# Values estimated by a neural network for known or invented materials (not calculations)

Task: estimate the ML-r²SCAN+rVV10 result for RuO$_2$(101) (rutile type) with a Co(0001) overlayer (remark: this method failed a lab check).
Answer: work of separation 2.82 J/m²

Q: What does ML-r²SCAN+rVV10 give for Co(0001)/MoSi$_2$N$_4$ monolayer?
A: The unrelaxed work of separation is 0.46 J/m².

Task: estimate the ML-HSE06 result for GeAsTeSeS glass (atomic ratio Ge:As:Te:Se:S = 12:14:5:32:37) (remark: a learned potential made the glass).
Answer: predicted gap without tail states 2.48 eV

Task: estimate the ML-r2SCAN result for Au$_3$RuSc$_4$ in P4/mmm, no. 123.
Answer: shear modulus 44.5 GPa

Q: What does ML-HSE06 on a learned potential's paths give for interstitial Mg (Mg$_\text{i}$) diffusion in MgGeP$_2$ in I$\bar{4}$2d, no. 122 (ion charge: 2, path: the easiest)?
A: The migration barrier is 0.45 eV.

Q: What does ML-r2SCAN give for the (10-12) surface of Ba2Sc2Mg15 in R-3m?
A: The work function is 3.23 eV.

Q: What does ML-r²SCAN+U give for MnTa$_3$V$_6$O$_{24}$ in P1, no. 1?
A: The electron effective mass is 4.1 electron masses.

Q: What does ML-r²SCAN+rVV10 give for amorphous Al55Hf23Y22 oxide (remark: a learned potential made the glass)?
A: The formation energy is -3.50 eV/atom.

Q: What does ML-r²SCAN+rVV10 give for K$_{37.3}$Si$_{20.1}$O$_{10.2}$N$_{32.4}$ glass (remark: a learned potential made the glass)?
A: The Young's modulus is 39.8 GPa.

Task: estimate the ML-r²SCAN+rVV10 result for two-layer AuBr (remark: this method failed a lab check).
Answer: work of separation 0.255 J/m²

Task: estimate the ML-r²SCAN+rVV10 with HSE06 band edges result for C2/c Cu6Sn5(100) on R-3 ZnSnF6(01-12) (remark: this method failed a lab check).
Answer: electron barrier 0.20 eV

Task: estimate the ML-r²SCAN+rVV10 result for the (110) surface of SiSe$_2$ in I$\bar{4}$2d, no. 122.
Answer: ionization energy 6.37 eV